# Output of a DFT surrogate for possibly hypothetical materials (not calculations)

With ML-r²SCAN, we obtain for orthorhombic Ga3YBaO7 [#35] (remark: without LO-TO splitting) an ω_max(Γ) of 804 cm^-1. With ML-r²SCAN, we obtain for amorphous W59Hf41 oxide (remark: a learned potential made the glass) an εs of 11.6. Calculations on tetragonal LiNa2SbO4(112) surface [#123] with ML-r²SCAN yield an ionisation energy of 5.29 eV. Calculations on Cs3AuPb2Sn2 [Pmmn] with ML-r²SCAN+rVV10 yield a ΔHf of -0.40 eV/atom. Calculations on the a-Ti0.7Hf0.3O2/Ge interface with ML-r²SCAN with hybrid band edges (remark: a learned potential made the glass; this method failed a lab check) yield an electron tunneling barrier of 1.37 eV. With ML-r²SCAN+rVV10, we obtain for a film of cubic ZrC(100) on hexagonal Sc5Ge3(0001) (remark: this method failed a lab check) an ideal work of separation of 2.06 J/m2. Calculations on monoclinic Nb2As4O15 [#4] with ML-r²SCAN (remark: without LO-TO splitting) yield an ω_max(Γ) of 1055 cm^-1. Calculations on crystalline HfBe in contact with a-Al2O3, with 2 O/nm² at the interface with ML-r²SCAN (remark: a learned potential made the glass) yield an unrelaxed W_sep of 3.55 J/m2. Calculations on cubic AlAu7 [#225] with ML-r²SCAN yield a ΔHf of -0.08 eV/atom. Calculations on the In0.5625Al0.4375As0.625P0.375–GaSb0.4375As0.5625 heterointerface (substrate: GaSb(001)) with ML-HSE06 + SOC (remark: this method failed a lab check) yield a VBO (In0.5625Al0.4375As0.625P0.375 − GaAs0.5625Sb0.4375) of -0.61 eV. Calculations on a K(110) coating on CaO(001) with ML-r²SCAN+rVV10 with HSE06 band edges yield an electron barrier height of 1.96 eV. With ML-HSE06 on a learned potential's paths, we obtain for O migration by the vacancy mechanism in GaB3S4O2 [I-4m2] (charge: -2, path: the easiest) a diffusion energy barrier of 2.03 eV. Calculations on a Pt(001) coating on LaInO3(001) with ML-r²SCAN+rVV10 with HSE06 band edges yield an electron barrier height of 2.11 eV. Calculations on bilayer NbCrSe5 with ML-r²SCAN+rVV10 (remark: this method failed a lab check) yield a W_sep of 0.411 J/m2. With ML-HSE, we obtain for Lu on Hf's site in HfO2 [P21/c] (remark: further charges may be stable) an E(+/0) - E_VBM of 0.28 eV. With ML-r²SCAN, we obtain for LaIr5 on diamond(110) an interfacial energy γ of 3.72 J/m2.